# Surrogate-model predictions for real and hypothetical materials (not calculations)

formula	symmetry	method	estimated band gap [eV]
CaO₆SnW	P3̄1c	ML-r2SCAN	3.2
InPd₄Sc₂Zn	R3̄m	ML-r2SCAN	0.0